Machine-learning estimates, not calculations

monoclinic HfO2, barium replacing a hafnium atom next to a vacancy on the hafnium site by ML-HSE06 → pair binding energy (Ba_Hf(-2) + v_Hf(0) → Ba_Hf–v_Hf(-2)) 2.23 eV
4H-SiC in P63mc, 1NN complex of substitutional Ti on the Si site with one Te atom in place of a host Si atom by ML-HSE06 → binding energy at E_F = mid-gap 0.11 eV
β-Ga2O3, Zr_Ga-Co_i pair by ML-estimated HSE06 → defect-pair binding energy for Zr_Ga(+1) + Co_i(+2) → Zr_Ga–Co_i(+3) -0.91 eV
alpha-Al2O3 in R-3c, nearest-neighbour pair of Sc at a site normally held by Al and one Ge atom in place of a host Al atom by ML-HSE06 → binding energy when E_F lies at the conduction band's bottom 0.65 eV
diamond (C), C interstitial beside substitutional Si on the C sublattice by estimated HSE06 → equilibrium binding energy at the valence band's top 1.29 eV
β-Si3N4, 1NN complex of a single Li atom replacing Si with an extra Li atom between lattice sites by estimated HSE06 → fixed-charge binding energy (q = 0) 1.66 eV
silicon, In_Si-Zn_Si pair by estimated HSE06 → stabilization energy of the pair in In_Si(0) + Zn_Si(+1) → In_Si–Zn_Si(+1) 1.47 eV
wurtzite GaN, carbon substituting for gallium next to a cobalt interstitial by surrogate HSE06 → fixed-charge binding energy for C_Ga(+1) + Co_i(+1) + 2 e⁻ → C_Ga–Co_i(0) 1.58 eV
bulk hexagonal BN, nearest-neighbor pair of a zinc atom occupying a boron site and niobium substituting for boron by surrogate HSE06 → complex binding energy, Nb_B(+1) + Zn_B(-1) → Nb_B–Zn_B(0) 1.46 eV
wurtzite ZnO in P63mc, substitutional Ge on the Zn site as a nearest neighbour of the Ba_Zn substitutional defect by surrogate HSE06 → fixed-charge binding energy for Ba_Zn(0) + Ge_Zn(0) → Ba_Zn–Ge_Zn(0) 0.14 eV
cubic GaAs, C on As's site next to Hf on Ga's site by estimated HSE06 → binding energy with the Fermi level at the valence band's top 0.5 eV
MgO in Fm-3m, complex of scandium at a magnesium site and a C_i interstitial by ML-HSE06 → energy gain upon Sc_Mg(+1) + C_i(+4) → Sc_Mg–C_i(+5) -2.07 eV
hafnon, HfSiO4, C_i interstitial next to a F_i interstitial by ML-estimated HSE06 → stabilization energy of the pair in C_i(-2) + F_i(-1) → C_i–F_i(-3) -0.06 eV
rutile GeO2, Ta in place of one Ge atom beside substitutional Sr on the Ge sublattice by estimated HSE06 → binding energy when E_F lies at the valence band's top -0.05 eV
2H-AlN, Sc on the Al sublattice and one W atom in place of a host Al atom side by side by ML-predicted HSE06 → binding energy for E_F pinned at the valence band's top -0.04 eV
zinc-blende ZnSe, extra, interstitial Fe atom beside Mg in place of one Zn atom by surrogate HSE06 → complex binding energy for total charge 0 0.13 eV
rutile SnO2, Lu substituting for Sn paired with substitutional P on the O sublattice by ML-HSE06 → binding energy (positive if they attract) (Fermi level at the valence band's top) 2.23 eV
Hf0.5Zr0.5O2 in hafnia's polar orthorhombic form, with Hf and Zr in alternate (001) planes, 1NN complex of W on the Hf sublattice with the Li-on-Hf substitution by estimated HSE06 → complex binding energy, Li_Hf(-3) + W_Hf(+1) → Li_Hf–W_Hf(-2) 0.75 eV
germanium, In replacing a Ge atom next to interstitial C by ML-HSE06 → binding energy (positive if they attract) (In_Ge(-1) + C_i(0) → In_Ge–C_i(-1)) 0.47 eV
2H-MoS2, B_Mo-V_Mo complex by ML-HSE06 → binding energy (Fermi level at mid-gap) 0.9 eV
ZnTe in F-43m, complex of an extra, interstitial C atom and a N interstitial by surrogate HSE06 → binding energy, neutral complex from neutral partners 1.55 eV